Machine-learning estimates, not calculations

| Crystal | Space group | Case | Method | Result |
|---|---|---|---|---|
| alpha-Al2O3 | R-3c | Ga on Al's site next to Sn on Al's site | ML-predicted HSE06 | association energy ((Ga(Al)-Sn(Al))′′′ formed from Ga(Al)′′ + Sn(Al)′, > 0 is attractive) -0.22 eV |
| monoclinic HfO2 | P21/c | C on O's site next to P on Hf's site | surrogate HSE06 | association energy ((C(O)-P(Hf))••••••• formed from C(O)•••••• + P(Hf)•, > 0 is attractive) 0.36 eV |